# Learned estimates of DFT results for known or invented materials (not simulated directly)

| compound | space group | method | result |
|---|---|---|---|
| LaYNi4Ga2 | P-6m2 | ML-r²SCAN | shear modulus 37.0 GPa |
| zinc chromite (100)/sodium chloride (100) heterointerface | - | ML-r²SCAN+rVV10 with HSE06 band edges | valence offset (film less substrate) 1.18 eV |